Approximate values from a learned model (not calculations).

In8Al2Ge [C2/m] | ML-r²SCAN | bulk elastic modulus: 44.3 GPa
SrCe2PN5 [I4/mcm], (103) surface | ML-r²SCAN | IP: 3.82 eV
Cs2CrMoF8 [P21/c], for T = 300 K | ML-r²SCAN+U | isotope-pure lattice thermal conductivity (LTC): 0.75 W/m·K
Zn(0001) contact on Cu2SiSe3(010) | ML-r²SCAN+rVV10 with HSE06 band edges (remark: this method failed a lab check) | electron Schottky barrier: 0.69 eV
YThCoSiB [P-6m2] | ML-r²SCAN+rVV10, from the Fermi surface | ⟨ħω_p⟩: 2.82 eV
SrBi6O4(PO4)4 [P-1], point defect Sn(Bi) | ML-r²SCAN with HSE06 band edges (remark: further charges may be stable) | donor level (0/+) above E_v: 2.28 eV
Bi8Sb3PbSe4 [R-3m], (0001) surface | ML-RPBE | E_ads(H) from RPBE: 0.47 eV
LaCd3Sb3 [R-3] | ML-HSEsol | estimated electronic band gap: 0.82 eV
Hg0.25Cd0.6875Mg0.0625Se0.4375Te0.5625/InAlAs (56.25% In) heterojunction on a (001) GaSb substrate | ML-HSE06 + spin-orbit coupling (remark: this method failed a lab check) | conduction band step from the first layer to the second layer: 0.20 eV
VMo6Te6 [C2/m] | ML-r²SCAN+rVV10 | formation energy: -0.29 eV/atom
TiSn7O16 [Immm], point defect Ni(Sn) | an ML model of the study of a defect (r²SCAN, against HSE06's band edges) (remark: further charges may be stable) | defect formation energy E_f (E_F at midgap, most favorable chemical potentials): 1.82 eV
Mg2BeZn2Se5 [Cmc21] | ML-r²SCAN+rVV10 | estimated electronic band gap: 2.83 eV